La3Mg2Al3Ag11Pt3 [P3m1] by ML-r²SCAN => −ε′/ε″ (633 nm) 0.79